Values estimated by a neural network (not first-principles results).

When C$_{2}$H$_{18}$MgN$_{2}$O$_{12}$Te$_{2}$ (space group P$\bar{1}$) is calculated with ML-r2SCAN+rVV10, the E$_{form}$ is -0.96 eV per atom.
We ran ML-r2SCAN+U on Zn$_{2}$SiO$_{4}$ (zinc silicate) (space group Imma) (remark: without LO-TO splitting) and found that its maximum zone-center phonon frequency (no LO-TO splitting) is 908 cm^-1.
We ran ML-r2SCAN+rVV10 on amorphous Te$_{35}$Ge$_{31}$S$_{20}$Se$_{14}$ (remark: a learned potential made the glass) and found that its formation energy is -0.09 eV per atom.
We ran ML-r2SCAN on Sr$_{2}$Zr$_{2}$Ta$_{2}$HgO$_{12}$ (space group R3) (remark: without LO-TO splitting) and found that its maximum zone-center phonon frequency (no LO-TO splitting) is 866 cm^-1.